ML-r²SCAN gives ordered Sr3.5Ca3.5Zr13 (P4/mmm, tetragonal) a VLT (10 nm film) of 29.8 %.
ML-r²SCAN gives Ge2Pd4Pt3 (C2/m) a VLT (10 nm film) of 22.2 %.